Rough figures, taken from calculations and perturbed at random

When C on the O site in alpha-quartz SiO2 is calculated with approximate HSE06, the transition level above valence band (+2/0) is 1.75 eV.